Predictions of a model fitted to DFT for materials that may not exist:

Calculations on Cs2NaMg2H7 (#139) with ML-r2SCAN shifted to the HSE06 gap yield a refractive index at 589 nm (along c) of 1.86. With ML-r2SCAN meta-GGA, we obtain for Nd2CuRhO6 (P21/c) (remark: 4f moments left out) a lead of parallel spins over the best other order of 0 meV per magnetic atom. With ML-r2SCAN+rVV10, we obtain for Y3NiW (#63) a reflectance (450 nm) of 51.2 %. With ML-r2SCAN meta-GGA, we obtain for silicon dicarbide (SiC2) (#205) an elastic constant (C11) of 520 GPa. Calculations on (NH4)6Zn6RhF21 (#148) with ML-r2SCAN with spin–orbit coupling yield a conduction spin splitting coefficient α of 0.0000 eV Å. With ML-r2SCAN meta-GGA, we obtain for Mg16In3Pd3Ru8 (#6) a states at Fermi level of 0.364 per eV per atom. With ML-r2SCAN meta-GGA, we obtain for Ag3Ga3Zn2 (#12) a least unscreened plasma energy over polarisations of 6.10 eV. With ML-HSE06 hybrid DFT, we obtain for SrPtTeO6 (#149) a predicted least direct gap with spin-orbit coupling of 4.03 eV.